Machine-learning estimates, not calculations

wurtzite ZnO, interstitial Cr atom and C occupying one Zn site side by side by surrogate HSE06 => binding energy (positive if they attract) (C_Zn(0) + Cr_i(0) → C_Zn–Cr_i(0)) 2.18 eV
ZB GaAs, Sc replacing a Ga atom next to a Mn interstitial by ML-HSE06 => binding energy associated with Sc_Ga(0) + Mn_i(+2) → Sc_Ga–Mn_i(+2) 0.22 eV
β-Ga2O3 [C2/m], Na_i interstitial beside an extra, interstitial C atom by ML-predicted HSE06 => binding energy (positive if they attract) (Fermi level at the conduction band's bottom) 0.37 eV
α-Al2O3, Sr_Al substitution next to a F atom at an interstitial site by surrogate HSE06 => binding energy (positive if they attract) (between neutral defects) 1.34 eV